Estimates from a network trained on simulations for real and hypothetical materials

Task: estimate the ML-r2SCAN+rVV10 result for a CoSi₂ (111) contact to ML GaTe.
Answer: work per unit area to rigidly separate the interface 0.3 J/m2

Task: estimate the ML-HSE06+SOC result for the AlₓGa₁₋ₓP (x = 0.9375)/Ge heterojunction grown on GaAs(110) (remark: this method failed a lab check).
Answer: VBO (first layer − the second layer) -1.5 eV